Machine-learning estimates, not calculations

Formula, Method, Work of separation [J/m²]
Al (110) (Fm-3m) on top of TaSe3 (10-2) (P21/m), ML-r²SCAN+rVV10, 0.96